Surrogate-model predictions

CaCd2As2(0001)/Pd3P2S8(0001) by estimated r2SCAN+rVV10 -> work of interfacial separation 0.2 J/m2
ZrTe3(10-1)/hexagonal NbN(10-11) by estimated r2SCAN+rVV10 -> work of interfacial separation 2.4 J/m2
P4/mbm Nb3B2(100) on F-43m GaN(100) by estimated r2SCAN+rVV10 (remark: this method failed a lab check: work of separation) -> work of interfacial separation 4.8 J/m2
Zr5Ge3(0001)/Bi(0001) by estimated r2SCAN+rVV10 -> work of interfacial separation 2 J/m2
LaRu2(100)/FePt(001) by estimated r2SCAN+rVV10 -> work of interfacial separation 4.2 J/m2
Ce(111) on HfO2(001) (baddeleyite structure) by estimated r2SCAN+rVV10 (remark: this method failed a lab check: a work of adhesion's change between two substrates) -> work of separation (WoS) 2.1 J/m2
NaN3(11-20)/NiSi3P4(100) by estimated r2SCAN+rVV10 -> work of interfacial separation 0.2 J/m2
Ni2Si(100)/MgI2(0001) by estimated r2SCAN+rVV10 (remark: this method failed a lab check: work of separation) -> work of interfacial separation 0.5 J/m2
Hf2Ge(101)/Nb3Ge(100) by estimated r2SCAN+rVV10 -> work of interfacial separation 4.1 J/m2
R-3m Ti5Al2C3(0001) on R-3m KPrO2(10-14) by estimated r2SCAN+rVV10 (remark: this method failed a lab check: work of separation) -> work of interfacial separation 0.9 J/m2
Pt2Te3(0001)/PtIn2(111) by estimated r2SCAN+rVV10 -> work of interfacial separation 0.7 J/m2
PtSi(101)/CaZnF4(001) by estimated r2SCAN+rVV10 (remark: this method failed a lab check: work of separation) -> work of interfacial separation 0.7 J/m2
I4/mcm Nb5Si3(110) on Cmcm Hf3AlN(001) by estimated r2SCAN+rVV10 -> work of interfacial separation 3.5 J/m2
R-3c Ti2O3(11-20) on Cmcm YGe(010) by estimated r2SCAN+rVV10 -> work of interfacial separation 1.5 J/m2
Fm-3m SrS(100) on R-3m Ca2PI(10-14) by estimated r2SCAN+rVV10 -> work of interfacial separation 1 J/m2
Ni(001) on LaGaO3(120) (orthorhombic perovskite structure) by estimated r2SCAN+rVV10 (remark: this method failed a lab check: a work of adhesion's change between two substrates) -> work of separation (WoS) 1.8 J/m2